ML estimates for real and hypothetical materials (not calculations).

compound; functional; remark; Φ_Bn [eV]
P63/mmc Sr(10-10) on Fm-3m ScN(100); ML-r2SCAN+rVV10 with HSE06 band edges; this method failed a lab check; -0.14
P4/mmm TiAl(101) on Pnma YAlO3(110); ML-r2SCAN+rVV10 with HSE06 band edges; this method failed a lab check; 2.79